# Surrogate-model predictions for real and hypothetical materials

| formula | space group | functional | imaginary part of the interband dielectric function at 1 eV |
|---|---|---|---|
| Zr2CoAu | Fm-3m | ML-DFT-r2SCAN | 36.4 |
| Ni₆Fe₃Ca₅P₈ | P-3m1, trigonal | ML-DFT-r2SCAN | 23.2 |
| Pt₉Cu₉Al₈Ca₂ | Pmmm, orthorhombic | ML-DFT-r2SCAN | 43.6 |
| Ni₂ScBa | P4/mmm, tetragonal | ML-DFT-r2SCAN | 27.8 |
| AlGa₂AuLa | Imm2, orthorhombic | ML-DFT-r2SCAN | 38.0 |
| InSnNi | Pccm, orthorhombic | ML-DFT-r2SCAN | 22.5 |
| Ga3Y2 | P-1 | ML-DFT-r2SCAN | 29.5 |
| Ca₄Ba₂As₃O₂ | I4/mmm, tetragonal | ML-r2SCAN+rVV10 | 2.84 |